At the ML-r2SCAN+rVV10 level, Y4InTe2Se (P-3, No. 147) shows a mean interband ε″ (800–2500 nm) of 21.1.
At the ML-r2SCAN shifted to the HSE06 gap level, Zn2HgF6 (Immm, No. 71) shows a refractive index n (λ → ∞) of 1.60.
At the ML-r2SCAN+rVV10 level, Mg2SnP2Te (I-4m2, No. 119) (evaluated at temperature T = 300 K) shows a wavenumber below which vibrational modes carry 90% of the heat current of 122 cm-1.
At the ML-r2SCAN+rVV10 shifted to the HSE06 gap level, Cs3VCu3Re3Br25 (P-1) shows a threshold energy for direct absorption of 10 per micrometer of 1.53 eV.
At the ML-r2SCAN level, CoPdLi4 (R-3m, No. 166) shows an ε″ (interband, 1 eV) of 32.6.
According to ML-r2SCAN, Sr2MoO5 (I4/m, No. 87) has a DOS effective mass m_d* of the conduction band of 8.2 mₑ.
At the ML-r2SCAN+rVV10 with HSE06 band edges level, a tetragonal SnO(001)/cubic ZnSe(111)A heterostructure, fit 2 shows an electron barrier from ZnSe into SnO of -1.54 eV.
According to ML-r2SCAN, TiPt9Zn2 (P4/mmm, No. 123) has a Fermi-level DOS including spin-orbit effects of 0.77 per eV per atom.
According to ML-HSE06, lithium diselenide (Li2Se2) (P-1, No. 2) has a Δn of 0.604.
At the ML-r2SCAN level, Co3Pt2SiSe12 (C2/c, No. 15) shows a magnitude of the spin polarization at the Fermi level of 12.0 %.
At the ML-r2SCAN+rVV10 and r2SCAN level, Te6H12Be2O12S2 (P-1, No. 2) shows a Fröhlich polaron coupling constant for holes of 3.6.
According to ML-r2SCAN, Zn3SnGe2As3P3 (P4_2/mmc, No. 131) has a Poisson coefficient of 0.263.
At the ML-r2SCAN+U level, PbFe3O(NbO4)3 (P21/m) shows a predicted minimum direct energy gap of 2.27 eV.
According to ML-r2SCAN, Cu2CdCTe2S2 (C2) (at 300 K) has a median v_g of heat-carrying phonons of 1.93 km s⁻¹.
At the ML-r2SCAN+U+rVV10 shifted to the HSE06 gap level, ZnCr3O10 (P1, No. 1) shows a birefringence (λ = 589 nm) of 0.162.
At the ML-r2SCAN shifted to the HSE06 gap level, LaGa2AlO6 (C2/c) shows a birefringence (λ = 589 nm) of 0.056.